Estimates from a network trained on simulations for materials that may not exist (not simulated directly)

Sr2PtZrO6 in Fm-3m, Sr migration by the vacancy mechanism, charge: 3, path: the easiest by ML-HSE06 on a learned potential's paths → Em 3.3 eV
Ta2SrO6 in Pnma, vacancy-mediated O self-diffusion, ion charge: -2, path: the easiest by ML-HSE06 on a learned potential's paths → Em 0.9 eV
K2SrTiO4 in Pmn21, Ti migration by the vacancy mechanism, charge: 2, path: the easiest by ML-r²SCAN+rVV10 on a learned potential's paths → Em 1.7 eV
Cd4TeSe3 in I-42m, Se migration by the vacancy mechanism, charge: -2, path: the easiest by ML-r²SCAN on a learned potential's paths → Em 1.2 eV
Cu2Ba4O7 in Cmmm, vacancy-mediated Cu self-diffusion, ion charge: 2, path: the easiest by ML-r²SCAN on a learned potential's paths → Em 1.8 eV
BiSbSe3 in P2/m, interstitial Se diffusion, path: the easiest by ML-r²SCAN+rVV10 on a learned potential's paths → Em 0.4 eV
PtP2 in Pnnm, interstitial P diffusion, path: the easiest by ML-r²SCAN on a learned potential's paths → Em 0.9 eV
CrSe2 in R3m, Se migration by the vacancy mechanism, path: the easiest by ML-r²SCAN+rVV10 on a learned potential's paths → Em 1.2 eV
NaUO11N3 in C2/c, vacancy-mediated Na self-diffusion, ion charge: 1, path: the easiest by ML-r²SCAN on a learned potential's paths → Em 1.1 eV
ScZn in Pnma, Sc migration by the vacancy mechanism, path: the easiest by ML-r²SCAN on a learned potential's paths → Em 0.8 eV
AlInCa2O5 in P63/mmc, vacancy-mediated O self-diffusion, ion charge: -2, path: the easiest by ML-HSE06 on a learned potential's paths → Em 0.7 eV
Ga2ZnO4 in Imma, interstitial Zn diffusion, ion charge: 2, path: the easiest by ML-HSE06 on a learned potential's paths → Em 0.1 eV